{"compound": "tetragonal CrCuO", "space_group": "P4/nmm, tetragonal", "method": "ML-r2SCAN meta-GGA", "cohesive energy [eV atom⁻¹]": 4.42}
{"compound": "monoclinic C₃H₅N₂O₄PCd", "space_group": "P2₁/c, monoclinic", "method": "ML-r²SCAN+rVV10 shifted to the HSE06 gap", "absorption threshold for vertical transitions at α = 1 μm⁻¹ [eV]": 5.89}
{"compound": "monoclinic Ra₄Tl₂Sn₂TeS₆", "space_group": "C2/m, monoclinic", "method": "ML-r²SCAN+rVV10", "transverse contraction ratio": 0.313}
{"compound": "monoclinic Rb₁₄Sc₇V₇PbSe₁₅", "space_group": "C2/m, monoclinic", "method": "ML-r²SCAN+rVV10 shifted to the HSE06 gap", "α_dir(589 nm) [per μm]": 7.6}
{"compound": "RbMgBP2O8", "space_group": "P-1", "method": "ML-r²SCAN shifted to the HSE06 gap", "absorption threshold for vertical transitions at α = 1 μm⁻¹ [eV]": 8.43}
{"compound": "orthorhombic Co₃ZnGa₃", "space_group": "Pmma, orthorhombic", "method": "ML-r2SCAN meta-GGA", "wavelength of the reflectance dip [nm]": 408}
{"compound": "tetragonal Hf₂GaAg₃", "space_group": "P4̄m2, tetragonal", "method": "ML-r2SCAN meta-GGA", "wavelength of the reflectance dip [nm]": 486}
{"compound": "tetragonal Mg₇ZrRhN₆", "space_group": "P4/mmm, tetragonal", "method": "ML-r2SCAN meta-GGA", "ε2 at 1.25 eV excluding the intraband (Drude) term": 3.98}